These calculated values have been blurred a little, so none is exact.

Our approximate hybrid DFT (HSE06) estimate of the binding energy of the complex for neutral defects (positive means attraction) for Sn on Ga's site next to interstitial O in InGaZnO4 (P2/m, an ordered alloy) is 0.8 eV.
For the W-Mg pair (WHf–MgHf) in monoclinic hafnium oxide (P2_1/c), approximate hybrid DFT (HSE06) gives the binding energy of the complex for neutral defects (positive means attraction) as about 4.5 eV.
In the approximate hybrid DFT (HSE06) description of the vacancy-C pair (VO–CN) in sinoite (disilicon dinitride oxide), the binding energy of the complex for neutral defects (positive means attraction) is 0.62 eV.
The short answer is that the approximate hybrid DFT (HSE06) binding energy of the complex for neutral defects (positive means attraction) for Lu on Hf's site next to Zr on Hf's site in monoclinic HfO2 (P21/c) is about -0.10 eV.
As for the Y-F pair (YHf–FO) in hafnium oxide (Pca2_1), the binding energy of the complex for neutral defects (positive means attraction) with approximate hybrid DFT (HSE06) comes out at about 5.97 eV.
This section concerns the F-Al pair (FO–AlGe) in rutile germanium dioxide (P4_2/mnm), whose binding energy of the complex for neutral defects (positive means attraction) in approximate hybrid DFT (HSE06) is about 4.2 eV.
Method: approximate hybrid DFT (HSE06); property: binding energy of the complex for neutral defects (positive means attraction); structure: Y on Hf's site next to interstitial H in HfSiO4 (I41/amd); value: 6.28 eV.
Q: What is the approximate hybrid DFT (HSE06) binding energy of the complex for neutral defects (positive means attraction) for the F-B pair (FO–BMg) in rock salt magnesium oxide (remark: B_Mg–F_O can rearrange into a lower defect)? A: about 1.78 eV.
The approximate hybrid DFT (HSE06) prediction for the binding energy of the complex for neutral defects (positive means attraction) of the O-Mo pair (O_i–Mo_In) in bixbyite indium oxide (Ia-3) is about 3.1 eV.
In the approximate hybrid DFT (HSE06) description of the Na-Sn pair (Na_i–Sn_Si) in low quartz (silica), the binding energy of the complex for neutral defects (positive means attraction) is about 2.87 eV.
Estimated binding energy of the complex for neutral defects (positive means attraction) for the O-Al pair (ON–AlSi) in β-silicon nitride (remark: the host may rearrange around O_N(0)) (approximate hybrid DFT (HSE06)): 4.76 eV.
For the binding energy of the complex for neutral defects (positive means attraction) of the N-Mg pair (NO–MgGa) in beta-gallium oxide, approximate hybrid DFT (HSE06) yields about 0.98 eV.
Applied to the H-H pair (H_i–H_i) in cubic scandium oxide (Ia-3), approximate hybrid DFT (HSE06) gives the binding energy of the complex for neutral defects (positive means attraction) as about 3.20 eV.
Applied to the vacancy-Ca pair (VAl–CaAl) in wurtzite aluminum nitride (remark: the host may rearrange around Ca_Al–v_Al(0); Ca_Al–v_Al can rearrange into a lower defect; v_Al can rearrange into a lower defect), approximate hybrid DFT (HSE06) gives the binding energy of the complex for neutral defects (positive means attraction) as 1.00 eV.
